# Estimates from a network trained on simulations for real and hypothetical materials (not first-principles results)

KNbN2 (space group C2/m) / ML-r2SCAN shifted to the HSE06 gap / birefringence at long wavelengths 0.3
Ag2MgSnS4 (space group I-42m) / ML-r2SCAN+rVV10 shifted to the HSE06 gap / birefringence at long wavelengths 0.07
Y6ZnGe2O14 (space group P3) / ML-r2SCAN shifted to the HSE06 gap / birefringence at long wavelengths 0.020
Ba3Ti4Nb4S21 (space group C2/c) / ML-r2SCAN shifted to the HSE06 gap / birefringence at long wavelengths 0.18
rubidium cesium cadmium phosphide RbCsCd2P2 (space group P4mm) / ML-r2SCAN+rVV10 shifted to the HSE06 gap / birefringence at long wavelengths 0.20
strontium calcium phosphide SrCa2P2 (space group P-3m1) / ML-r2SCAN shifted to the HSE06 gap / birefringence at long wavelengths 0.04
InAsS4 (space group Imma) / ML-r2SCAN shifted to the HSE06 gap / birefringence at long wavelengths 0.13
Si6H2Cl3OTl (space group C2/c) / ML-r2SCAN+rVV10 shifted to the HSE06 gap / birefringence at long wavelengths 0.15
SrSb2F10 (space group Cc) / ML-r2SCAN+rVV10 shifted to the HSE06 gap / birefringence at long wavelengths 0.03
Ca3B2O7 (space group Cmcm) / ML-r2SCAN shifted to the HSE06 gap / birefringence at long wavelengths 0.10
Na2EuGeS5 (space group P21/c) / ML-r2SCAN+rVV10 shifted to the HSE06 gap / birefringence at long wavelengths 0.17
calcium bismuth vanadium oxide Ca2BiVO6 (space group P21/c) / ML-r2SCAN shifted to the HSE06 gap / birefringence at long wavelengths 0.07
Cu2GaTaO6 (space group R-3m) / ML-r2SCAN+U shifted to the HSE06 gap / birefringence at long wavelengths 0.09
HoSbI6 (space group C2) / ML-r2SCAN+rVV10 shifted to the HSE06 gap / birefringence at long wavelengths 0.07
magnesium nickel titanium oxide MgNiTiO4 (space group P4122) / ML-r2SCAN+U shifted to the HSE06 gap / birefringence at long wavelengths 0.009
Mg2(PO4)F (space group Cc) / ML-r2SCAN shifted to the HSE06 gap / birefringence at long wavelengths 0.011